| compound | space group | method | stiffness matrix element C12 [GPa] |
|---|---|---|---|
| CaGeIrZn₂ | #164 | ML-r2SCAN | 79 |